These calculated values have been blurred a little, so none is exact.

With approximate r²SCAN, the grain-boundary segregation free energy ΔG_seg for silicon in aluminum at 650 K is about -0.2 eV.
If approximate r²SCAN is used for copper in rhodium at 400 K, the resulting grain-boundary segregation free energy ΔG_seg is -0.2 eV.
In this work, the grain-boundary segregation free energy ΔG_seg for tantalum in silver at 500 K at the approximate r²SCAN level is about -0.19 eV.
The entry for silicon in cobalt at 700 K records the approximate r²SCAN grain-boundary segregation free energy ΔG_seg as about -0.24 eV.
Within approximate r²SCAN, the grain-boundary segregation free energy ΔG_seg for Li in Ta at 650 K comes to -1.10 eV.
For indium in titanium at 750 K, we find the approximate r²SCAN grain-boundary segregation free energy ΔG_seg to be about -0.3 eV.
Estimated grain-boundary segregation free energy ΔG_seg for silver in aluminum at 450 K (approximate r²SCAN): -0.01 eV.
For Sc in Pt at 500 K, the grain-boundary segregation free energy ΔG_seg expected from approximate r²SCAN is 0.0 eV.
Based on approximate r²SCAN, the grain-boundary segregation free energy ΔG_seg for Bi in Ag at 500 K is estimated at -0.55 eV.
Based on approximate r²SCAN, the grain-boundary segregation free energy ΔG_seg for Hf in Ta at 800 K is estimated at about -0.62 eV.
If you need the grain-boundary segregation free energy ΔG_seg for Rh in Au at 550 K, approximate r²SCAN gives 0.09 eV.
In the approximate r²SCAN description of iridium in tungsten at 600 K, the grain-boundary segregation free energy ΔG_seg is -1.8 eV.
Next is technetium in cobalt at 400 K, where approximate r²SCAN puts the grain-boundary segregation free energy ΔG_seg at about -0.4 eV.
In approximate r²SCAN, the grain-boundary segregation free energy ΔG_seg associated with Au in hcp Co at 650 K is -0.4 eV.
For Si-doped hcp-Co at 850 K, the approximate r²SCAN grain-boundary segregation free energy ΔG_seg is about -0.5 eV.
The approximate r²SCAN functional places the grain-boundary segregation free energy ΔG_seg for palladium in platinum at 650 K at about -0.2 eV.
